# Surrogate-model predictions for possibly hypothetical materials (not simulated directly)

Within ML-r2SCAN+rVV10 with HSE06 band edges, I4/mmm Gd2BiO2(001) on P212121 BaGeO3(001) (remark: this method failed a lab check; 4f levels left out) is found to have an n-type Schottky barrier height of 0.10 eV.
cubic LiGa (100) on a SiO<sub>2</sub> (101) [I-42d] substrate was studied in ML-r2SCAN+rVV10 with HSE06 band edges (remark: this method failed a lab check), where its n-type Schottky barrier height equals 2.28 eV.
P-6m2 WN(10-10) on P4mm PbTiO3(100) was studied in ML-r2SCAN+rVV10 with HSE06 band edges (remark: this method failed a lab check), where its n-type Schottky barrier height equals 0.47 eV.
hexagonal V<sub>2</sub>AlC (0001) on a tetragonal Cu<sub>2</sub>CdSnTe<sub>4</sub> (001) substrate was studied in ML-r2SCAN+rVV10 with HSE06 band edges (remark: this method failed a lab check), where its n-type Schottky barrier height equals 0.32 eV.
Within ML-r2SCAN+rVV10 with HSE06 band edges, P6/mmm TaB2(10-12) on I-42d CaGeN2(001) (remark: this method failed a lab check) is found to have an n-type Schottky barrier height of 2.02 eV.
Within ML-r2SCAN+rVV10 with HSE06 band edges, Fm-3m YP(100) on P-4m2 AlInAs2(100) [zincblende (110)] (remark: this method failed a lab check) is found to have an n-type Schottky barrier height of 0.82 eV.
P4/mmm MnPt(110) on P-421m BaS3(100), fit 3 was studied in ML-r2SCAN+rVV10 with HSE06 band edges (remark: this method failed a lab check), where its n-type Schottky barrier height equals 1.52 eV.
Pm-3m MgAg(111) on P63/mmc YSF(0001) was studied in ML-r2SCAN+rVV10 with HSE06 band edges (remark: this method failed a lab check), where its n-type Schottky barrier height equals 0.26 eV.
Within ML-r2SCAN+rVV10 with HSE06 band edges, I4/mmm NbGa3(001) on P63/m Ca5P3O12F(11-20) (remark: this method failed a lab check) is found to have an n-type Schottky barrier height of 3.17 eV.
orthorhombic PtGe (011) on an orthorhombic SrCaSi (001) substrate was studied in ML-r2SCAN+rVV10 with HSE06 band edges (remark: this method failed a lab check), where its n-type Schottky barrier height equals 0.52 eV.
Within ML-r2SCAN+rVV10 with HSE06 band edges, Fm-3m Ni(100) on R-3 Y6WO12(10-11) (remark: this method failed a lab check) is found to have an n-type Schottky barrier height of 0.81 eV.
Within ML-r2SCAN+rVV10 with HSE06 band edges, tetragonal WB (001) on a tetragonal CaWO<sub>4</sub> (001) substrate (remark: this method failed a lab check) is found to have an n-type Schottky barrier height of 1.22 eV.